amorphous Nb67Al17Li16 oxide by ML-r2SCAN (remark: a learned potential made the glass) → static relative permittivity 18
amorphous P96Hf4 oxide by ML-r2SCAN (remark: a learned potential made the glass) → static relative permittivity 5.5
glassy Ge₅₄In₁₉Se₂₇ by ML-r2SCAN (remark: a learned potential made the glass) → static relative permittivity 26
glassy 68Nb₂O₅–32Na₂O (mol%) by ML-r2SCAN (remark: a learned potential made the glass) → static relative permittivity 18
amorphous Si22As20Se30Te28 by ML-r2SCAN (remark: a learned potential made the glass) → static relative permittivity 10
amorphous W72Si23Zr5 oxynitride with 46% N by ML-r2SCAN (remark: a learned potential made the glass) → static relative permittivity 15
amorphous In55Sn33La8Mo4 oxide by ML-r2SCAN (remark: a learned potential made the glass) → static relative permittivity 17
glassy Si₀.₈₈B₀.₁₂O₀.₇₃₉N₀.₈₀₁ by ML-r2SCAN (remark: a learned potential made the glass) → static relative permittivity 6.0
glassy 52SnO₂–25HfO₂–23WO₃ (mol%) by ML-r2SCAN (remark: a learned potential made the glass) → static relative permittivity 15
glassy Ge₂₅As₆Se₄₆Te₂₃ by ML-r2SCAN (remark: a learned potential made the glass) → static relative permittivity 12
amorphous Zn47Ge35Si12Sb6 oxide by ML-r2SCAN (remark: a learned potential made the glass) → static relative permittivity 10
glassy 52.7Al₂O₃–30.5ZrO₂–16.8TiO₂ (mol%) by ML-r2SCAN (remark: a learned potential made the glass) → static relative permittivity 13
amorphous Zr60Pb40 oxide by ML-r2SCAN (remark: a learned potential made the glass) → static relative permittivity 23
glassy Ge₁₄Sb₁₅Se₇₁ by ML-r2SCAN (remark: a learned potential made the glass) → static relative permittivity 13
glassy 69.3SiO₂–28.8Y₂O₃–2B₂O₃ (mol%) by ML-r2SCAN (remark: a learned potential made the glass) → static relative permittivity 10
glassy 54ZrO₂–24.1Y₂O₃–21.9Al₂O₃ (mol%) by ML-r2SCAN (remark: a learned potential made the glass) → static relative permittivity 18
glassy 82SiO₂–9.3La₂O₃–8.7SrO (mol%) by ML-r2SCAN (remark: a learned potential made the glass) → static relative permittivity 8
glassy 74.9HfO₂–17Nb₂O₅–8.2ZrO₂ (mol%) by ML-r2SCAN (remark: a learned potential made the glass) → static relative permittivity 21
amorphous Si57Ti43 oxide by ML-r2SCAN (remark: a learned potential made the glass) → static relative permittivity 8
glassy Ta₀.₉₇Al₀.₀₃O₁.₃₆₆N₀.₇₃₆ by ML-r2SCAN (remark: a learned potential made the glass) → static relative permittivity 24
glassy C₆₀Si₄₀ (2.236 g/cm3) by ML-r2SCAN (remark: a learned potential made the glass) → static relative permittivity 12
glassy 52.4ZnO–13.4Ga₂O₃–25.6SnO₂–8.5Al₂O₃ (mol%) by ML-r2SCAN (remark: a learned potential made the glass) → static relative permittivity 13
amorphous Hf61Ti25Zr14 oxide by ML-r2SCAN (remark: a learned potential made the glass) → static relative permittivity 22
glassy 26.6In₂O₃–40.5ZnO–32.9ZrO₂ (mol%) by ML-r2SCAN (remark: a learned potential made the glass) → static relative permittivity 18
glassy 46In₂O₃–46.7ZnO–7.3WO₃ (mol%) by ML-r2SCAN (remark: a learned potential made the glass) → static relative permittivity 16
glassy Si₀.₉₁Al₀.₀₉O₁.₂₅₇N₀.₄₆₅ by ML-r2SCAN (remark: a learned potential made the glass) → static relative permittivity 5.3
glassy 59.9GeO₂–27.4Nb₂O₅–12.7TiO₂ (mol%) by ML-r2SCAN (remark: a learned potential made the glass) → static relative permittivity 12
glassy 23.8Na₂O–38.1TiO₂–12.2Ta₂O₅–25.9HfO₂ (mol%) by ML-r2SCAN (remark: a learned potential made the glass) → static relative permittivity 17
glassy Y₃₈Te₄₂Se₂₀ by ML-r2SCAN (remark: a learned potential made the glass) → static relative permittivity 20
glassy Si₀.₅₇Al₀.₄₃O₀.₇₄₉N₀.₆₉₁ by ML-r2SCAN (remark: a learned potential made the glass) → static relative permittivity 8
amorphous B54Si31Ba15 oxide by ML-r2SCAN (remark: a learned potential made the glass) → static relative permittivity 5.7
glassy 74.9HfO₂–18.2SiO₂–7Bi₂O₃ (mol%) by ML-r2SCAN (remark: a learned potential made the glass) → static relative permittivity 17